Estimates for ideal, clean interfaces

We ran ML-r²SCAN+rVV10 on Tl(0001) in contact with La$_2$O$_3$(0001) (A-type sesquioxide type) (remark: this method failed a lab check: a work of adhesion's change between two substrates) and found that its work of separation is 0.5 J/m².
When Pnnm FeP2(101) on I41/a SrMoO4(001) is calculated with ML-r²SCAN+rVV10, the work of separation is 0.7 J/m².